Estimates, from a fitted model

For each compound: ML-estimated zero-frequency dielectric constant; ML-estimated thermal conductivity k [W/(m K)]; ML-estimated Debye temperature Θ_D [K]; ML-estimated enthalpy of formation [eV/atom]; ML-estimated band gap [eV]
NbRuBa2O6, 30.9, 3.50, 436, -2.69, 0.9
Tm6BaSi7O24, 8.7, 2.73, 467, -3.57, 6.9
SrSnGe3O9, 8.7, 2.59, 416, -2.19, 4.6
TaRuAlO6 (space group P42/mnm), 22.4, 5.9, 578, -2.51, 1.4
Sr2Se3O8, 8.8, 1.85, 288, -1.86, 4.3
DyAgMo2O8, 12.2, 1.67, 302, -2.23, 3.0
MgW0.9Cr0.1O4, 12.5, 3.59, 457, -2.58, 3.7
Se0.8S0.2, 9.7, 1.33, 154, 0.00, 2.0